# ML estimates for materials that may not exist

Calculations on the PbSn0.5Ti0.5O3/NaTaO3 heterojunction, strained to BaTiO3 (001) with an ML model of a dielectric-dependent hybrid+SOC (remark: this method failed a lab check) yield a conduction-band offset (second layer minus the first layer) of 0.06 eV.
Calculations on the NaNbO3/CaHfO3 heterojunction, strained to SrTiO3 (001) with an ML model of a dielectric-dependent hybrid+SOC (remark: this method failed a lab check) yield a conduction-band offset (second layer minus the first layer) of 3.09 eV.
Calculations on the SrHfS3/K0.5Ag0.5Nb0.75Sb0.25O3 heterojunction, strained to SrSnO3 (001) with an ML model of a dielectric-dependent hybrid+SOC (remark: this method failed a lab check) yield a conduction-band offset (second layer minus the first layer) of -1.13 eV.
Calculations on the β-(Al0.75In0.25)2O3/β-(Al0.625Ga0.375)2O3 heterojunction, strained to β-AlIn0.25Ga0.75O3 (−201) with an ML model of a dielectric-dependent hybrid+SOC (remark: this method failed a lab check) yield a conduction-band offset (second layer minus the first layer) of 0.04 eV.